compound  method  remark  work of separation [J/m²]
RuAl (110) on delafossite-structured CuAlO2 (01−12)  ML-r2SCAN+rVV10  this method failed a lab check  1.6
Zr(0001) on Li3PO4(010) (lithiophosphate structure)  ML-r2SCAN+rVV10  this method failed a lab check  1.0